Estimated by a model fitted to DFT

{"formula": "zinc-blende ZnSe", "sg": "F-43m, #216", "case": "Li replacing Zn paired with a Ni interstitial defect (Li_Zn–Ni_i)", "xc": "ML-estimated HSE06", "remark": "shallow levels aren't counted", "(0/1-) acceptor level above the valence band [eV]": 1.47}